Machine-learning estimates for possibly hypothetical materials.

Li<sub>2</sub>SiGe<sub>4</sub>RuO<sub>13</sub> (space group C2/m); ML-DFT-r2SCAN; strongest infrared line 654 cm-1
Na<sub>3</sub>P (sodium phosphide) (space group P6<sub>3</sub>/mmc); ML-r2SCAN+rVV10 and r2SCAN; strongest infrared line 198 cm-1
Li<sub>8</sub>GeO<sub>6</sub> (space group P6<sub>3</sub>cm); ML-DFT-r2SCAN; strongest infrared line 544 cm-1
Te(ClBr4)Br (space group C2/c); ML-r2SCAN+U and HSE06; strongest infrared line 167 cm-1
Sr3Sn6O9As4 (space group P3); ML-DFT-r2SCAN; strongest infrared line 529 cm-1
Sr2Ca2P2O (space group I4/mmm); ML-r2SCAN+rVV10 and r2SCAN; strongest infrared line 331 cm-1
ordered Mg<sub>0.5</sub>Cd<sub>0.5</sub>S (space group Pmc2<sub>1</sub>); ML-DFT-r2SCAN; strongest infrared line 303 cm-1
ScYSe<sub>3</sub> (space group Pnma); ML-r2SCAN+rVV10 and r2SCAN; strongest infrared line 204 cm-1
GaCl (gallium monochloride) (space group I4<sub>1</sub>/amd); ML-r2SCAN+rVV10 and r2SCAN; strongest infrared line 94 cm-1
Ca<sub>8</sub>Mg<sub>7</sub>NiSe<sub>2</sub>S<sub>14</sub> (space group P2/c); ML-DFT-r2SCAN; strongest infrared line 219 cm-1
OsSeS (space group P2<sub>1</sub>/c); ML-DFT-r2SCAN; strongest infrared line 320 cm-1
MgAgScTe<sub>3</sub> (space group P2<sub>1</sub>/m); ML-r2SCAN+rVV10 and r2SCAN; strongest infrared line 176 cm-1